Rough figures, taken from calculations and perturbed at random

approximate DFT-HSE06 predicts that C on Al's site next to Cl on O's site in α-Al2O3 (space group R-3c) (remark: C_Al–Cl_O can rearrange into a lower defect) has a complex binding energy (C_Al^0 + Cl_O^+ ⇌ (C_Al-Cl_O)^+, positive means attraction) of 1.01 eV.

approximate DFT-HSE06 predicts that the Lu_Hf-V_O associate in monoclinic hafnium dioxide (space group P2_1/c) has a (-/2-) double acceptor level above the valence band of 5.45 eV.

approximate DFT-HSE06 gives the Ga_Zr-Nb_Zr associate in baddeleyite (zirconium oxide) a (-/2-) double acceptor level above the valence band of 4.47 eV.

approximate DFT-HSE06 predicts that Be on Si's site next to interstitial F in 4H-SiC (space group P63mc) (remark: Be_Si–F_i can rearrange into a lower defect) has a complex binding energy (Be_Si^- + F_i^+ ⇌ (Be_Si-F_i)^0, positive means attraction) of 2.73 eV.

approximate DFT-HSE06 gives the Sn_Si-O_i associate in α-quartz silicon dioxide (space group P3_221) a (2+/+) double donor level above the valence band of 0.99 eV.

approximate DFT-HSE06 gives P diffusing interstitially in β-gallia (space group C2/m) (net charge +5) (remark: In r2SCAN a form with the displaced host atom further from the guest, or the host further rearranged, lies up to 0.2 eV below the lowest compact form) a ΔE_m ([0 1 0] direction) of 2.94 eV.

approximate DFT-HSE06 predicts that the Be_Ga-V_N associate in wurtzite gallium(III) nitride (space group P6_3mc) has a complex binding energy (neutral pair from neutral constituents, positive means attraction) of 3.89 eV.